Values estimated by a neural network for possibly hypothetical materials

[ML-DFT-HSE06] CdMgIn4Se4S4 (Pm): predicted band gap E_g = 1.71 eV
[ML-DFT-HSE06] CsO2 (C2/m): predicted band gap E_g = 1.94 eV
[ML-DFT-HSE06] SrMnHgO6 (P312): predicted band gap E_g = 0.50 eV
[ML-DFT-HSE06] Na3Rh2SeF7 (Fm-3m): predicted band gap E_g = 2.92 eV
[ML-DFT-HSE06] Ga3VO6 (Pna21): predicted band gap E_g = 3.05 eV
[ML-DFT-HSE06] Ca2InGaO5 (Cmc21): predicted band gap E_g = 4.19 eV
[ML-HSEsol] Mg8Hg16Cd7ZnSe32 (I-42m): predicted band gap E_g = 1.09 eV
[ML-DFT-HSE06] MnCo3Se3S (I-42m): predicted band gap E_g = 1.85 eV
[ML-DFT-HSE06] Mg24MnZr5O36 (P-3): predicted band gap E_g = 4.53 eV
[ML-DFT-HSE06] KSr(NH2)3 (C2/c): predicted band gap E_g = 3.46 eV
[ML-DFT-HSE06] LiRe2AgF12 (Fm-3m): predicted band gap E_g = 1.36 eV
[ML-DFT-HSE06] Ni9Sb6As4Rh6Au5 (P3m1): predicted band gap E_g = 0.00 eV
[ML-DFT-HSE06] Ca5La3Se8 (C2/m): predicted band gap E_g = 0.00 eV
[ML-DFT-HSE06] Se15H11BrTa4 (P21): predicted band gap E_g = 2.28 eV
[ML-DFT-HSE06] LiSn2P3 (P61): predicted band gap E_g = 1.79 eV
[ML-DFT-HSE06] NaYTaNbO7 (Imma): predicted band gap E_g = 3.92 eV
[ML-DFT-HSE06] Zn2Be3Si5N10 (Pc): predicted band gap E_g = 5.96 eV
[ML-DFT-HSE06] Na2Mn3Ir3O10 (P31m): predicted band gap E_g = 0.62 eV
[ML-DFT-HSE06] Mg4WO7 (F-43m): predicted band gap E_g = 4.14 eV
[ML-GW (G₀W₀@r2SCAN)] LaAlTeO6 (P-31c): predicted band gap E_g = 6.59 eV
[ML-DFT-HSE06] Sr2SnN (P63/mmc): predicted band gap E_g = 0.00 eV
[ML-DFT-HSE06] KTl3Cr2Au2F12 (P-4m2): predicted band gap E_g = 2.78 eV
[ML-DFT-HSE06] K6Sr9Yb6Bi4Sb12 (Cmmm): predicted band gap E_g = 0.45 eV
[an ML model of an optimally tuned hybrid with spin-orbit coupling] GaIn2Se3 (C2/m): predicted band gap E_g = 1.97 eV